Estimated by a model fitted to DFT

We ran ML-estimated hybrid DFT (HSE06) on vanadium at an interstitial site paired with Sn at a substitutional site in diamond-cubic germanium (No. 227) and found that its association energy (positive = bound) for Sn_Ge^0 + vanadium_i^0 ⇌ (Sn_Ge-vanadium_i)^0 is 0.08 eV. We ran surrogate hybrid DFT (HSE06) on Sc on Hf's site next to Sn on Hf's site in HfO2 (Pca21) and found that its association energy (positive = bound) for Sc_Hf^1+ + Sn_Hf^0 ⇌ (Sc_Hf-Sn_Hf)^1+ is 0.12 eV. We ran estimated hybrid DFT (HSE06) on Ta_B–Ca_B in c-boron monoarsenide and found that its association energy (positive = bound) for neutral defects is 1.53 eV. We ran ML-estimated hybrid DFT (HSE06) on H_i–Si_O in m-zirconium(IV) oxide and found that its association energy (positive = bound) for Si_O^4+ + H_i^1+ ⇌ (Si_O-H_i)^5+ is 0.1 eV. When In_Si–Ga_Si in hafnium(IV) silicate (HfSiO4) (No. 141) is calculated with ML-predicted hybrid DFT (HSE06), the association energy (positive = bound) for Ga_Si^1+ + In_Si^1+ ⇌ (Ga_Si-In_Si)^2+ is 0.26 eV. When Na_i–Li_Al in 2H-aluminium nitride is calculated with surrogate hybrid DFT (HSE06), the association energy (positive = bound) for neutral defects is 5.84 eV. When Li_i–As_Ga in monoclinic gallium sesquioxide is calculated with surrogate hybrid DFT (HSE06), the association energy (positive = bound) for As_Ga^0 + Li_i^1+ ⇌ (As_Ga-Li_i)^1+ is 0.19 eV. When Ni_i–La_Al in α-aluminum(III) oxide (No. 167) is calculated with ML-predicted hybrid DFT (HSE06), the association energy (positive = bound) for La_Al^0 + Ni_i^2+ ⇌ (La_Al-Ni_i)^2+ is 0.45 eV. When Sr_C–F_C in 4H-carborundum (No. 186) is calculated with ML-predicted hybrid DFT (HSE06), the association energy (positive = bound) for Fermi level in the middle of the gap is 2.83 eV. When Bi_C–As_C in carbon (C) (No. 227) is calculated with ML-hybrid DFT (HSE06), the association energy (positive = bound) for Fermi level at the valence band maximum is -3.13 eV. We ran ML-predicted hybrid DFT (HSE06) on Na_Hf–N_O in hafnium zirconate (HfZrO4) (No. 7) (long-range-ordered alloy) and found that its association energy (positive = bound) for N_O^2+ + Na_Hf^3- ⇌ (N_O-Na_Hf)^1- is 1.78 eV. We ran ML-hybrid DFT (HSE06) on Fe_i–Se_Si in diamond cubic elemental silicon and found that its association energy (positive = bound) for Se_Si^1+ + Fe_i^0 ⇌ (Se_Si-Fe_i)^1+ is 0.43 eV. When Co_i–F_As in cubic gallium monoarsenide is calculated with estimated hybrid DFT (HSE06), the association energy (positive = bound) for Fermi level at the conduction band minimum is 1.47 eV. We ran estimated hybrid DFT (HSE06) on C_i–S_O in bixbyite diindium trioxide (No. 206) and found that its association energy (positive = bound) for S_O^0 + C_i^4+ ⇌ (S_O-C_i)^4+ is 0.22 eV. We ran ML-hybrid DFT (HSE06) on Si_Ti–Re_Ti in rutile titanium(IV) oxide (No. 136) and found that its association energy (positive = bound) for Re_Ti^1+ + Si_Ti^0 ⇌ (Re_Ti-Si_Ti)^1+ is 0.09 eV. We ran estimated hybrid DFT (HSE06) on Be_i–Ta_Mo in 2H-moly disulfide (No. 194) and found that its association energy (positive = bound) for Fermi level at the valence band maximum is 0.97 eV.